Machine-learning estimates (not calculations)

When Rh migration by the interstitial mechanism in In3RhS6 [Fdd2] (charge: 2, path: the easiest) is calculated with ML-HSE06 on a learned potential's paths, the diffusion barrier is 1.26 eV.
We ran ML-r²SCAN on a learned potential's paths on O vacancy hopping in lanthanum tungsten oxide (La$_2$W$_3$O$_{12}$) [P$\bar{1}$, triclinic] (ion charge: 2, path: the easiest) and found that its diffusion barrier is 0.79 eV.
We ran ML-r²SCAN on a learned potential's paths on Ge vacancy hopping in lanthanum cobalt germanide (LaCo$_4$Ge$_2$) [P4$_2$/mnm, tetragonal] (path: the easiest) and found that its diffusion barrier is 1.36 eV.
When Zr migration by the interstitial mechanism in Zr3SnMn [Pm-3m] (path: the easiest) is calculated with ML-r²SCAN on a learned potential's paths, the diffusion barrier is 0.51 eV.